However they are worded, all statements below give machine-learned estimates of the named method's results, not calculations or measurements. Some random noise has been added.

[estimated r2SCAN] The segregation energy (dopant energy at the best interface site minus that inside the semiconductor) for a single Ru interstitial at the interface between YGe and Si(110) (remark: an idealized interface) is -3.47 eV.
When the La(111)/Ti2N(101) (anti-rutile structure) interface after the addition of B impurities at 3.5e14 cm⁻² (remark: not checked against measurements) is treated with estimated r2SCAN, the work of separation after relaxation is about 2.3 J/m2.
Going by estimated HSE06, the pair binding strength (energy by which the neutral pair lies below its separate neutral constituents) for one Be atom in place of a host Si atom and a vacant Si site on neighbouring sites in SiGe (F-43m) should be 1.0 eV.
For SiGe containing a single Al atom replacing Ge and the La-on-Ge substitution as nearest neighbours, the estimated HSE06 association energy (energy released on pairing, with all species neutral) is 1.2 eV.
For reference, the estimated HSE06 binding energy (drop in energy from two distant neutral defects to one neutral pair) for the nearest-neighbour pair of Sr occupying one Zn site and the Li interstitial in wurtzite ZnO is 0.6 eV.
According to estimated HSE06, the pair binding energy (neutral charge states, negative if unbound) for the C-on-Si substitution with a single Zr interstitial as its nearest neighbour in SiGe equals 0.6 eV.
We report the estimated r2SCAN segregation energy for interstitial S at an interface site in the amorphous Ti0.8B0.2O1.63N0.18/SiGe(001) stack (remark: an idealized interface; a learned potential made the glass) as -1.98 eV.
For Cu(111) on YB6(111) (calcium hexaboride structure) with N impurities at 6.9e14 cm⁻² between them (remark: this method has passed no lab check, and failed one on pairs that react), the relaxed interfacial work of separation expected from estimated r2SCAN+rVV10 is about 1.5 J/m2.
Estimated HSE06 predicts the defect binding energy (pair and separate parts all uncharged, positive means bound) for Si substituting for O and the Zr_Sn substitutional defect side by side in SnO (P4/nmm) to be about -0.15 eV.
The interfacial dopant segregation energy for the As_Si substitutional defect at the interface of Si(110) with an overlayer of Pt7Cu (relaxed from COD 9017665) (remark: an idealized interface), according to estimated r2SCAN, is -0.94 eV.
[estimated HSE06] The pairwise binding energy for the nearest-neighbour configuration of a single Mo interstitial and a single Te atom replacing O in rutile SnO2 (remark: all defects neutral) is 0.28 eV.
For the relaxed work of adhesion for Ta(110) bonded to MoSi-ended A15-type Mo3Si(001) with Cl at an areal density of 12.6 nm^-2 in between (remark: not checked against measurements), the estimated r2SCAN value is 0.77 J/m2.
Question: For a vacancy decorated with three Ge and one P on adjacent substitutional sites in Si (remark: all defects neutral), what is the cumulative binding energy in estimated HSE06? Answer: 2.92 eV.
Our estimated HSE06 estimate of the pair dissociation energy (energy needed to split the neutral pair into isolated neutral defects) for the nearest-neighbour configuration of one Cu atom in place of a host Ga atom and Ba at a site normally held by Ga in zinc-blende GaAs is 0.8 eV.
The entry for an interface holding N at 3/4 monolayer coverage between Bi(0001) and CoSi2(110) (fluorite structure) (remark: this method has passed no lab check, and failed one on pairs that react) records the estimated r2SCAN+rVV10 relaxed separation energy per unit area as 0.77 J/m².
For O occupying one As site immediately neighbouring F on the As sublattice in zinc-blende GaAs, estimated HSE06 gives the association energy (energy released on pairing, with all species neutral) as about 1.2 eV.
With exchange and correlation described by estimated HSE06, the neutral-state binding energy for the Te_Ge substitutional defect as a nearest neighbour of interstitial Ta in Ge (Fd-3m) is 0.7 eV.
